These calculated values have been blurred a little, so none is exact

Task: estimate the approximate HSE06 result for substitutional Lu on the Hf sublattice paired with Nb replacing a Hf atom in monoclinic HfO2 (P21/c).
Answer: energy lowering upon pairing, Lu_Hf(-1) + Nb_Hf(+1) → Lu_Hf–Nb_Hf(0) 0.23 eV